Values estimated by a neural network for possibly hypothetical materials.

When Fe/InGaAs2(001) is calculated with ML-r²SCAN, the interfacial energy γ is 3.20 J m-2.

We ran ML-r2SCAN+rVV10 on Bi1 In3 Rh1 (space group P2_1/m) and found that its plasma energy is 4.11 eV.

When amorphous Ta51Si32Y15Sc2 oxynitride with 40% N is calculated with ML-r²SCAN (remark: a learned potential made the glass), the ΔE_form is -2.24 eV atom⁻¹.

When a-Fe49Mo24Co14Te13 is calculated with ML-r²SCAN (remark: a learned potential made the glass; the modulus is about 15% above a fully relaxed glass's), the Young's modulus is 112 GPa.

When chlorine at the oxygen position in Lu1 O4 V1 (space group I4_1/a) is calculated with ML-HSE (remark: further charges may be stable), the (+/0) donor level above the valence band is 2.46 eV.

We ran ML-HSE06 + SOC on In0.75Al0.25P0.9375Sb0.0625/GaAs on GaAs(001) (remark: this method failed a lab check) and found that its VBM of In0.75Al0.25P0.9375Sb0.0625 relative to GaAs is -0.24 eV.

When Rb1 S2 Se1 Si1 Tl1 (space group C2) is calculated with ML-r2SCAN and r2SCAN+rVV10, the static dielectric constant is 11.4.

We ran ML-r2SCAN with HSE06 band edges on magnesium at the scandium position in Al2 O9 Sc4 (space group P2_1/c) (at the chemical potential limit most favorable to the defect) (remark: further charges may be stable) and found that its defect formation energy E^f for a mid-gap Fermi level is -0.07 eV.